Sr3Ca3TlCu4O10 (P21/c, monoclinic) by ML-r2SCAN and HSE06 -> frequency ω of the strongest infrared-active mode 408 cm^-1
YPd2O4 (C2/c, monoclinic) by ML-PBEsol+U -> frequency ω of the strongest infrared-active mode 536 cm^-1